Output of a DFT surrogate (not simulated directly)

We ran ML-r²SCAN+rVV10 on SrO$_{2}$ [P6$_{3}$22] and found that its minimum lattice thermal conductivity κ$_{min}$ is 1.0 W m-1 K-1.
When LaMg$_{11}$Pt [C2/m] is calculated with ML-r²SCAN (remark: probably metallic, and in good metals electrons carry most of the heat), the minimum lattice thermal conductivity κ$_{min}$ is 0.75 W m-1 K-1.
We ran ML-r²SCAN on CoS$_{2}$O$_{6}$F$_{2}$ [P1] and found that its minimum lattice thermal conductivity κ$_{min}$ is 0.9 W m-1 K-1.
When WPdAu2 [P4/mmm] is calculated with ML-r²SCAN (remark: probably metallic, and in good metals electrons carry most of the heat), the minimum lattice thermal conductivity κ$_{min}$ is 0.63 W m-1 K-1.